Surrogate-model predictions

ML-HSE06 predicts that a nearest-neighbor Mo(In)–Feᵢ pair in bixbyite diindium trioxide (Ia3̄) (remark: shallow levels aren't counted) has an ε(+4/+5) − E_v of 1.01 eV.
surrogate HSE06 gives a nearest-neighbor Nb(Hf)–W(Hf) pair in monoclinic hafnium(IV) oxide (P2₁/c) (remark: shallow levels aren't counted) an ε(+2/+3) − E_v of 2.67 eV.
ML-predicted HSE06 gives a nearest-neighbor Ga(W)–O(Se) pair in 2H-tungsten(IV) selenide (remark: shallow levels aren't counted) an ε(−2/−1) − E_v of 0.59 eV.
estimated HSE06 gives a nearest-neighbor Te(O)–Te(O) pair in α-quartz silicon(IV) oxide (P3₂21) (remark: shallow levels aren't counted) an ε(0/+1) − E_v of 2.58 eV.